{"compound": "Li4Ca3As3O12Cl", "space_group": "P-43n", "method": "ML-DFT-r2SCAN", "predicted ∂Eg/∂(ln V) [eV]": -3.98}
{"compound": "MgAl", "space_group": "P2_13", "method": "ML-r2SCAN0, of the electrons alone, at long wavelengths", "refractive index": 3.82}